Predictions of a model fitted to DFT (not first-principles results).

crystal & space group & case & theory & remark & result \\
\hline
Ba2CaZrH2O4(2 0 1) slab & P4/mbm & - & ML-r²SCAN & - & surface formation energy 0.8 J/m^2 \\
KTa0.75Nb0.25O3–BaZr0.5Ti0.5O3 heterointerface, (001) orientation, at the in-plane lattice constant of LaScO3 & - & - & an ML model of a dielectric-dependent hybrid with spin–orbit coupling & this method failed a lab check & CBM of the second layer relative to the first layer 0.7 eV \\
ZrYSi2 & Amm2 & - & ML-r²SCAN & - & shear modulus 79 GPa \\
CaYAuS3 & Cmcm & Y and Au on each other's sites, charge: 0 & ML-r²SCAN & - & close anti-site pair energy 2.6 eV \\
ScNiAl2(0 1 0) slab & Cmcm & - & ML-r²SCAN & - & E_vac − EF 3.1 eV \\
CdHg3I4O2 & P6_3mc & - & ML-r²SCAN+rVV10 & - & shear modulus 8 GPa \\
NaNH2 & Fddd & - & ML-r²SCAN & - & εs 5.5 \\
Ca2Cu9Au(21-30) slab & P-6m2 & - & ML-r²SCAN & - & E_vac − EF 3.7 eV \\
Y4GeF16 & P2_1 & - & ML-r²SCAN+rVV10 & - & shear modulus 40 GPa \\
Sm3SiS6Cl(1 0 0) slab & P2_1 & - & ML-r²SCAN & 4f levels left out & VBM depth below vacuum 5.9 eV \\
LiLu5O2N4 & P2/m & - & ML-r²SCAN & - & ΔHf -2.4 eV atom⁻¹ \\
amorphous Si53Hf47 oxynitride with 34% N & - & - & ML-r²SCAN+rVV10 & a learned potential made the glass & tensile modulus 135 GPa \\
Ba5SnBr4(1 1 0) slab & I4/m & - & ML-r²SCAN & - & surface formation energy 0.3 J/m^2 \\
Y4MnN5 & Pmmm & - & ML-r²SCAN & - & shear modulus 113 GPa \\
Hf3MoN2(20-21) slab & P6_3/mmc & - & ML-r²SCAN & - & surface formation energy 2.2 J/m^2 \\
Bi(0001) on Pt2Si(112) (ThH2 structure) & - & - & ML-r²SCAN+rVV10 & this method failed a lab check & interface separation energy 1.2 J/m^2 \\